# Learned estimates of DFT results for real and hypothetical materials (not calculations)

CoMn2Se4 [Fd-3m] by ML-DFT-r2SCAN -> universal anisotropy 0.40
Zr3ZnAl3 [C2/m] by ML-DFT-r2SCAN -> ε$_2$^inter(1.25 eV) 23.9
CuIn$_2$PS$_2$ [I$\bar{4}$m2] by ML-DFT-PBEsol -> net magnetization 0.000 μB per atom
copper yttrium oxide CuY$_2$O$_4$ [P4/mmm] by ML-DFT-r2SCAN -> maximum atomic magnetic moment μ$_{max}$ 0.48 Bohr magnetons